Approximate values from a learned model for known or invented materials

| Crystal | Method | Remark | Electron barrier from the first layer into the second [eV] |
|---|---|---|---|
| GaAs0.5Sb0.5/AlAs0.25Sb0.75 on AlAs0.4375Sb0.5625(001) | ML-HSE06 + SOC | this method failed a lab check | 0.51 |
| InAs/Al0.4375Ga0.5625As0.5Sb0.5 interface on InP(001) | ML-HSE06 + SOC | this method failed a lab check | 1.08 |
| CdS/In0.125Al0.875P on GaAs(001) | ML-HSE06 + SOC | this method failed a lab check | 0.57 |
| InAs0.125P0.875/In0.25Al0.4375Ga0.3125As0.25P0.3125Sb0.4375 interface on GaAs(110) | ML-HSE06 + SOC | this method failed a lab check | 0.28 |
| In0.6875Ga0.3125As/In0.6875Al0.3125As0.875P0.125 on InP(110) | ML-HSE06 + SOC | this method failed a lab check | 0.40 |
| Al0.3125Ga0.6875P/Al0.5Ga0.5As on GaAs(110) | ML-HSE06 + SOC | this method failed a lab check | 0.28 |
| In0.4375Ga0.5625Sb/AlSb interface on InAs(001) | ML-HSE06 + SOC | this method failed a lab check | 0.50 |
| GaP/AlAs0.6875P0.3125 interface on GaAs(110) | ML-HSE06 + SOC | this method failed a lab check | -0.11 |
| InAs0.3125P0.6875/Ge on GaAs(001) | ML-HSE06 + SOC | this method failed a lab check | 0.22 |
| Hg0.375Zn0.625S0.3125Te0.6875/ZnTe on InAs(001) | ML-HSE06 + SOC | this method failed a lab check | 1.12 |
| Si0.21875Ge0.71875Sn0.0625/Si0.4375Ge0.5625 on Ge(001) | ML-HSE06 + SOC | this method failed a lab check | -0.31 |
| Si0.1875Ge0.8125/In0.25Al0.5Ga0.25P interface on Si(001) | ML-HSE06 + SOC | this method failed a lab check | -0.07 |
| In0.25Al0.5625Ga0.1875As/AlAs0.9375P0.0625 interface on InP(001) | ML-HSE06 + SOC | this method failed a lab check | -0.06 |
| Mg0.125Cd0.125Zn0.75O/Al0.5Ga0.5N on GaN(10−10) | ML-HSE06 + SOC | this method failed a lab check | 1.01 |
| In0.1875Ga0.8125Sb/GaAs0.1875Sb0.8125 interface on GaAs(001) | ML-HSE06 + SOC | this method failed a lab check | 0.15 |
| In0.0625Ga0.9375As0.875P0.125/In0.25Al0.125Ga0.625As0.875P0.125 interface on AlAs(001) | ML-HSE06 + SOC | this method failed a lab check | -0.02 |
| In0.8125Al0.1875As0.1875Sb0.8125/In0.625Al0.375Sb interface on GaSb(001) | ML-HSE06 + SOC | this method failed a lab check | 0.45 |
| In0.5625Ga0.4375Sb/GaSb interface on GaSb(001) | ML-HSE06 + SOC | this method failed a lab check | 0.13 |
| AlSb/Al0.125Ga0.875Sb interface on InP(001) | ML-HSE06 + SOC | this method failed a lab check | 0.07 |
| In0.5Al0.375Ga0.125As/Al0.1875Ga0.8125As0.6875Sb0.3125 on InP0.4375Sb0.5625(001) | ML-HSE06 + SOC | this method failed a lab check | 0.01 |
| In0.125Al0.625Ga0.25N/In0.0625Ga0.9375N interface on Al0.1875Ga0.8125N(10−10) | ML-HSE06 + SOC | this method failed a lab check | -0.41 |
| AlSb/Cd0.3125Zn0.6875Te interface on GaSb(001) | ML-HSE06 + SOC | this method failed a lab check | -0.17 |
| In0.375Ga0.625As/Al0.625Ga0.375P on GaAs(001) | ML-HSE06 + SOC | this method failed a lab check | 0.19 |
| In0.25Ga0.75As0.25Sb0.75/InAs0.125P0.875 interface on InP(001) | ML-HSE06 + SOC | this method failed a lab check | -0.27 |
| In0.3125Ga0.6875P/In0.125Al0.625Ga0.25As0.125P0.875 on AlAs0.6875P0.3125(001) | ML-HSE06 + SOC | this method failed a lab check | -0.30 |
| Hg0.25Zn0.75Te/In0.5Al0.25Ga0.25As on CdTe(001) | ML-HSE06 + SOC | this method failed a lab check | -0.76 |
| CdSe/Zn0.5625Mg0.4375Te interface on GaSb(001) | ML-HSE06 + SOC | this method failed a lab check | 1.50 |
| In0.625Ga0.375As/InP on GaAs(001) | ML-HSE06 + SOC | this method failed a lab check | 0.33 |
| GaSb/GaAs interface on InP(001) | ML-HSE06 + SOC | this method failed a lab check | -0.64 |
| In0.625Ga0.375As/In0.5Al0.0625Ga0.4375As on In0.75Al0.25P(001) | ML-HSE06 + SOC | this method failed a lab check | 0.16 |
| InAs/GaAs0.5625Sb0.4375 interface on InAs(110) | ML-HSE06 + SOC | this method failed a lab check | 0.23 |
| In0.25Al0.1875Ga0.5625As/In0.75Ga0.25As0.625P0.375 interface on InP(001) | ML-HSE06 + SOC | this method failed a lab check | -0.22 |